Estimates, from a fitted model

ML-estimated band gap [eV]:
Hg2SeBr2 is 2.22
Cs6CuMnS6Ge is 2.60
GdMg4B3O10 is 6.34
Sn0.6Ge0.4S is 1.32
K2S0.4Se0.6 is 1.96
KLa0.75Ce0.25Se2 is 2.33
CeSO3 is 3.19
Ti(SnN2)2 is 1.67
ZnCu1.84Ag0.16SnS4 is 1.49
Rb2Sc2RuPbS7 is 1.29
AlCoAs2H5NO9 is 3.26
Cs2.91Rb0.09Nb2AgSe11 is 1.43
Bi0.26Sb1.74Se2.73S0.27 is 1.05
Cs2AgCl2I is 3.74
Na0.2Tl1.8SnAs2Se6 (P-3) is 1.22
Mg3Al3N5 is 4.49